## BaMg3S4 (P4/mmm, #123)
ML-r2SCAN+rVV10 results
CBM effective mass: 0.4 m0

## ScOCl (P4/nmm, #129)
ML-r2SCAN and r2SCAN+rVV10 results
static k value: 13

## InWN3 (P-42m, #111), indium on the tungsten site (InW)
ML-DD-RSH-CAM results
remark: further charges may be stable
(0/-1) level relative to the valence band maximum: 1.6 eV

## GaAs–amorphous Y0.6Ti0.4O1.7 interface
ML-r2SCAN with hybrid band edges results
remark: a learned potential made the glass; this method failed a lab check
conduction band offset (Y0.6Ti0.4O1.7 minus GaAs): 1.4 eV

## Sr5Ga2F16 (Ccce, #68)
ML-r²SCAN results
remark: without LO-TO splitting
highest optical phonon frequency at Γ: 552 cm^-1

## Si(100)/LaCu2 interface, with Er segregation
ML-r2SCAN with HSE06 band edges results
remark: this method failed a lab check; 4f levels left out
n-type SBH: 0.2 eV

## ordered Zn0.5Cd0.5GeP2 (I-4, #82), neutral phosphorus-site vacancy (VP), phosphorus chemical potential at its upper limit
ML-r²SCAN results
ΔEf: 2.1 eV

## largely disordered Cu3Re in contact with amorphous ZrO2, interfacial oxygen 7 nm⁻²
ML-r²SCAN results
remark: a learned potential made the glass; this method failed a lab check
gate electrode EWF: 5.1 eV

## amorphous Nb0.57Zn0.43 (ρ = 2.488 g/cm³)
ML-r2SCAN+rVV10 results
remark: a learned potential made the glass
elastic modulus: 140 GPa

## amorphous Se67Ti22Ta11 oxide
ML-r2SCAN with HSE06's shift results
remark: a learned potential made the glass; this method failed a lab check
estimated Tauc gap: 4.0 eV

## Ba7Nb4O17 (R-3m, #166)
ML-HSE results
estimated bandgap energy: 4.6 eV

## Mg3ZnS4 (P-43m), Y on Zn's site, in the growth that favours it most
ML-r2SCAN with HSE06 band edges results
remark: further charges may be stable
defect formation energy at mid-gap: 0.7 eV